Machine-learning estimates, not calculations

formula	functional	remark	ideal work of separation [J/m²]
Cr2AlC (0001)/TiO2 (101) (I41/amd)	surrogate r²SCAN+rVV10	this method failed a lab check: work of separation	2.28
ZnTe (110)/rhombohedral Al2O3 (01-12)	surrogate r²SCAN+rVV10	-	0.29
Im-3m Li(100) on P-3m1 Ba5Nb4O15(0001)	surrogate r²SCAN+rVV10	this method failed a lab check: work of separation	1.49
Ce (111) in contact with Sr-terminated SrVO3 (001)	surrogate r²SCAN+rVV10	this method has passed no lab check, and failed one on pairs that react	1.53
Ca(001) on Y-ended YB2(0001) (aluminium diboride structure)	surrogate r²SCAN+rVV10	this method has passed no lab check, and failed one on pairs that react	1.27
Nb3Au (100)/Hf3Te2 (001)	surrogate r²SCAN+rVV10	-	1.55
MgSb2O6 (100)/Ag2O (110)	surrogate r²SCAN+rVV10	-	0.85
InNbO4 (010)/NaCl (100)	surrogate r²SCAN+rVV10	-	0.4
MoP (10-10)/LaS (100)	surrogate r²SCAN+rVV10	-	2.24
InP (100)/NaInSe2 (10-14)	surrogate r²SCAN+rVV10	-	0.77
Ag2GeS3 (100)/CdTe (110)	surrogate r²SCAN+rVV10	-	0.26
Co2AlSi2 (0001)/KF (100)	surrogate r²SCAN+rVV10	this method failed a lab check: work of separation	0.41
Imma BaAg2(011) on P63/mmc Be(0001)	surrogate r²SCAN+rVV10	-	1.7
NbC (100)/AgInTe2 (110)	surrogate r²SCAN+rVV10	this method failed a lab check: work of separation	0.78
ZrGe (010)/K2HgO2 (001)	surrogate r²SCAN+rVV10	this method failed a lab check: work of separation	0.46
Ti3InN (100)/ScSb (100)	surrogate r²SCAN+rVV10	-	3.07
Rh (111) in contact with MoN (10−10)	surrogate r²SCAN+rVV10	this method has passed no lab check, and failed one on pairs that react	3.41
Hf3AlN (010)/Cs2HgO2 (001)	surrogate r²SCAN+rVV10	this method failed a lab check: work of separation	0.77
Ni2Ge (001)/K2HgO2 (110)	surrogate r²SCAN+rVV10	this method failed a lab check: work of separation	1.31
ZrB12 (111)/Cu3Au (100)	surrogate r²SCAN+rVV10	-	4.1
Cu (001) in contact with ε-TaN-structured TaN (10−11)	surrogate r²SCAN+rVV10	this method has passed no lab check, and failed one on pairs that react	2.85
Ti3Al (10-10)/SrGa4O7 (100)	surrogate r²SCAN+rVV10	this method failed a lab check: work of separation	3.66
LaCu2 (0001)/LaRh2 (111)	surrogate r²SCAN+rVV10	-	2.83
Fd-3m SrPd2(111) on P63/mmc Nd(0001)	surrogate r²SCAN+rVV10	-	1.87
SrAg5 (10-10)/WSi2 (101)	surrogate r²SCAN+rVV10	-	1.95
Fm-3m ScSe(100) on Pnma MoO3(100)	surrogate r²SCAN+rVV10	this method failed a lab check: work of separation	2.13
P4/mmm TiAl(001) on Ccce AuSn4(010)	surrogate r²SCAN+rVV10	-	3.52
P63/mmc Nb2AlC(0001) on Fd-3m LaRh2(111)	surrogate r²SCAN+rVV10	-	3.37
Pm-3m NdHg(100) on Fm-3m Th(100)	surrogate r²SCAN+rVV10	-	2.09
Cu3Al (021)/Ni3B (010)	surrogate r²SCAN+rVV10	-	4.69
Rb2S3 (110)/LiO (10-10)	surrogate r²SCAN+rVV10	-	0.58
TaRu (111)/Hf3Al3C5 (0001)	surrogate r²SCAN+rVV10	-	3.65